Estimated by a model fitted to DFT

Pm-3n Mo3Ge(111)/I4/mmm In(101) interface / estimated r2SCAN+rVV10 / work of separation 2.91 J/m²
R-3c Ni3C(01-12)/R-3 ZnTiO3(0001) interface / estimated r2SCAN+rVV10 (remark: this method failed a lab check: work of separation) / work of separation 2.37 J/m²